Estimated by a model fitted to DFT

Task: estimate the ML-estimated r2SCAN+rVV10 result for a ThRh₃ (100) (Pm-3m)/Y₅Si₃ (10-10) (P6₃/mcm) stack.
Answer: work of separation (WoS) 4.9 J m⁻²

Q: What does ML-estimated r2SCAN+rVV10 give for P63/m Ti3Se4(10-10) on Ibam SiS2(100) (remark: this method failed a lab check: work of separation)?
A: The work of separation (WoS) is 0.6 J m⁻².

Q: What does ML-estimated r2SCAN+rVV10 give for a Nb₃Ge (111) (Pm-3n)/Ge₂Sb₂Te₅ (0001) (P-3m1) stack (remark: this method failed a lab check: work of separation)?
A: The work of separation (WoS) is 2.5 J m⁻².

Q: What does ML-estimated r2SCAN+rVV10 give for a HfO₂ (101) (P4₂/nmc)/GeSb₂Te₄ (0001) (R-3m) stack?
A: The work of separation (WoS) is 0.4 J m⁻².

Q: What does ML-estimated r2SCAN+rVV10 give for Cmcm ZrSi2(010) on R-3m RbNdO2(0001) (remark: this method failed a lab check: work of separation)?
A: The work of separation (WoS) is 0.6 J m⁻².

Q: What does ML-estimated r2SCAN+rVV10 give for a Ba₃SnO (100) (Pm-3m)/Sb (0001) (R-3m) stack?
A: The work of separation (WoS) is 1.1 J m⁻².

Task: estimate the ML-estimated r2SCAN+rVV10 result for a LaB₆ (111) (Pm-3m)/Cu₂MgSiS₄ (110) (Pmn2₁) stack (remark: this method failed a lab check: work of separation).
Answer: work of separation (WoS) 0.9 J m⁻²

Task: estimate the ML-estimated r2SCAN+rVV10 result for a Ca₃WO₆ (001) (P2₁/c)/CuAlO₂ (10-10) (P6₃/mmc) stack.
Answer: work of separation (WoS) 0.8 J m⁻²

Q: What does ML-estimated r2SCAN+rVV10 give for an In (101)/CaSnO₃ (001) (orthorhombic perovskite structure) stack (remark: this method failed a lab check: a work of adhesion's change between two substrates)?
A: The interfacial cleavage energy is 1 J m⁻².

Q: What does ML-estimated r2SCAN+rVV10 give for a VRh₃ (111) (Pm-3m)/OsAl₂ (110) (I4/mmm) stack (remark: this method failed a lab check: work of separation)?
A: The work of separation (WoS) is 4.9 J m⁻².

Task: estimate the ML-estimated r2SCAN+rVV10 result for W(110) on Al2O3(100) (β-gallia structure) (remark: this method failed a lab check: a work of adhesion's change between two substrates).
Answer: interfacial cleavage energy 0.8 J m⁻²

Task: estimate the ML-estimated r2SCAN+rVV10 result for a BaF₂ (111) (Fm-3m)/GeTe (111) (Fm-3m) stack.
Answer: work of separation (WoS) 0.3 J m⁻²